| formula | method | remark | electron injection barrier [eV] |
|---|---|---|---|
| P63/mmc AlTi4N3(0001) on R-3 MgPSe3(0001) | ML-r2SCAN+rVV10 with HSE06 band edges | this method failed a lab check | 1.7 |